Hf4GaC2P [P-6m2] | ML-DFT (r2SCAN) | plasma frequency: 3.88 eV
Cu3BaFe8O16 [P-4m2] | ML-r²SCAN+U | compression modulus: 175 GPa
a-ZrO2 with a largely disordered Zn3Al metal gate | ML-DFT (r2SCAN) (remark: a learned potential made the glass; this method failed a lab check) | effective work function (EWF): 3.72 eV
TiYC2 [R-3m], (10-14) facet | ML-BEEF-vdW, on RPBE's structures | H adsorption energy (BEEF-vdW): -1.29 eV